AgRhO₂ [Fd3̄m, #227] | ML-DFT-r2SCAN | average phonon wavenumber: 333 cm-1